# Surrogate-model predictions for known or invented materials (not first-principles results)

With ML-r2SCAN meta-GGA, we obtain for SnNi7Mg8O16 (P1) an ε_elec from r2SCAN of 4.86.
Calculations on Hf2N2Te (P2_1/m) with ML-HSE06 hybrid DFT yield an ε_inf of 8.3.
Calculations on FeGaTaY4SbO14 (Imma) with ML-HSE06 hybrid DFT yield an ε_inf of 4.22.
With ML-r2SCAN meta-GGA, we obtain for Mo2NbAl2LiN6 (C222_1) an ε_elec from r2SCAN of 12.0.
Calculations on Ag4TiZr3Y4O16 (P1) with ML-r2SCAN meta-GGA yield an ε_inf of 4.82.
Calculations on Mg2NiN2 (I4/mmm) with ML-HSE06 hybrid DFT yield an ε_inf of 6.33.
With ML-HSE06 hybrid DFT, we obtain for KZnInSe3 (Cmcm) an ε_inf of 5.95.
With ML-r2SCAN meta-GGA, we obtain for strontium cyanate (SrC2O2N2) (R3c) an ε_inf of 3.06.
With ML-r²SCAN and r²SCAN+rVV10, we obtain for LaSeBr (Pnma) an ε_inf of 6.19.
Calculations on Tl2NpGeO6 (R-3c) with ML-r2SCAN meta-GGA yield an ε_elec from r2SCAN of 5.94.
With ML-r²SCAN and r²SCAN+rVV10, we obtain for AlGaHgTe2Se2 (C2) an ε_inf of 8.1.
Calculations on MoLu2Ba3O9 (P-3m1) with ML-r2SCAN meta-GGA yield an ε_inf of 4.67.
Calculations on C3H11IN2 (P63/mcm) with ML-r2SCAN meta-GGA yield an ε_elec from r2SCAN of 2.71.
With ML-r²SCANh, we obtain for SnMgSe2 (Pna2_1) an ε_inf of 6.80.
Calculations on BaB4Se7 (Pmn2_1) with ML-r2SCAN meta-GGA yield an ε_inf of 6.86.
Calculations on KTiS6 (C2) with ML-r2SCAN meta-GGA yield an ε_inf of 5.67.